Estimated by a model fitted to DFT

According to estimated r2SCAN+rVV10, a P3̄m1 Hf₂N₂S(011̄1)/C2/m MgMoO₄(110) junction has a work of separation of 0.9 J/m².
According to estimated r2SCAN+rVV10, a P2₁3 PdGa(110)/P4/mbm KAlF₄(001) junction (remark: this method failed a lab check: work of separation) has a work of separation of 0.2 J/m².
According to estimated r2SCAN+rVV10, a Pnma Ca₃SiO(100)/Imma Ca₃GeO(121) junction has a work of separation of 2 J/m².
According to estimated r2SCAN+rVV10, a Pm3̄m MgAu(110)/P3̄m1 Tm₂O₂S(0001) junction (remark: this method failed a lab check: work of separation) has a work of separation of 1.3 J/m².
At the estimated r2SCAN+rVV10 level, Fd-3m ZrW2(111) on I4/mcm Zr2Ni(110) shows a work of separation of 5.7 J/m².
According to estimated r2SCAN+rVV10, an I4/mcm Nb₅Ge₃(110)/Fd3̄m YNi₂(111) junction has a work of separation of 3.3 J/m².
According to estimated r2SCAN+rVV10, a Pm3̄m MgPd(100)/Pnma FeB(110) junction has a work of separation of 3 J/m².
At the estimated r2SCAN+rVV10 level, a Fm3̄m Ac(100)/Pnma Cr₃C₂(001) junction shows a work of separation of 2.8 J/m².